According to ML-r2SCAN+rVV10, monoclinic BiScO3 (010) on trigonal PtS2 (0001) has an interface dipole potential step ΔV of 0.10 eV.

At the ML-r2SCAN+rVV10 level, CoAl(110) on NbN(001) (rock salt structure) (remark: this method failed a lab check) shows a work of adhesion (limited to the metal's work of cohesion) of 2.49 J m-2.

According to ML-r2SCAN+rVV10, Sr5Mg10Zn2Hg3Se20 (I-42m) (at 300 K) has a Λ_median of heat-carrying phonons of 6.4 nm.

According to ML-r²SCAN, orthorhombic Sr2Mg5Au3 (#36) has a dip reflectance of 63.4 %.